- LaHfO2(AsO4) (Pc): ML-r2SCAN+rVV10 and r2SCAN highest longitudinal piezoelectric coefficient g 34 mV m/N
- Sc2SeO6 (P321): ML-r2SCAN highest longitudinal piezoelectric coefficient g 9 mV m/N
- Sr4SnSe5 (I4): ML-r2SCAN+rVV10 and r2SCAN highest longitudinal piezoelectric coefficient g 23 mV m/N
- BaZrGe3O9 (P-6c2): ML-r2SCAN highest longitudinal piezoelectric coefficient g 9 mV m/N
- BaInP2N5 (Cc): ML-r2SCAN highest longitudinal piezoelectric coefficient g 45 mV m/N
- BaSnTe2 (R3m): ML-r2SCAN+rVV10 and r2SCAN highest longitudinal piezoelectric coefficient g 135 mV m/N
- Ba3Ta6Ge4O26 (P-62m): ML-r2SCAN highest longitudinal piezoelectric coefficient g 18 mV m/N
- CsTa2Ga2Pd2Au (Cc): ML-r2SCAN highest longitudinal piezoelectric coefficient g 29 mV m/N